Estimates, from a fitted model

Columns: ML-estimated elastic constant c11 [GPa]; ML-estimated Debye temperature θ_D [kelvins]; ML-estimated thermal conductivity [W/m·K]; ML-estimated volume per atom [Å³]
Ga0.5Al0.5Sb = 89 280 18 28.6
Ca0.12Mn2.43Zn0.0047Cr1.98Fe0.4653Si3O12 = 289 640 4.0 10.28
Li9MgBr11 = 37.4 240 0.9 21.9
Rb3N = 17.8 100 1.3 44.1
Mg2Si0.2Sn0.8 = 91 380 3.8 24.9
Ti0.51V0.49 = 149 270 19 15.70
FeSi0.8Ge0.2 = 320 590 5.2 11.46
ErNi2O2C = 293 390 12 11.22
CaAg3 = 84 210 90 21.0
Ni0.03NbRh0.97 (space group P4/mmm) = 354 350 40 15.34
LiClO3 = 52 350 1.7 12.67
Er0.92Y0.08Mg2 = 82 280 16 25.5
Ti0.4Ni1.6 = 279 430 27 11.59
Y2TmIO4 = 181 310 3.0 17.32
KRbI2 = 25.5 110 1.5 47.0
Rb2SBr6 (space group Fm-3m) = 21.8 140 0.66 31.6
K8Ag3Bi3PtCl24 = 36.8 170 0.40 28.6
AlB3 = 467 900 110 8.83
Ga4Ge3 = 101 300 4.4 20.5
Sc2SnIF7 = 110 260 1.7 18.73
SbO = 71 250 3.5 18.10
KRb2BiCl6 = 31.4 160 0.51 32.9
Cs2Se = 23.6 110 0.78 44.1
Be12Al = 300 1200 100 8.72
EuSi3 = 139 380 10 18.67
Cs2NaBiCl0.01Br5.99 = 30.3 140 0.31 37.2
Hf0.85Y0.15O1.909 = 377 460 2.3 11.83
Tl2.4Na0.6AsSe3 = 31.9 120 0.30 28.1
Na5BiF8 (space group I-4m2) = 72 330 1.3 14.00
LiNiCl3 = 51 250 1.9 19.56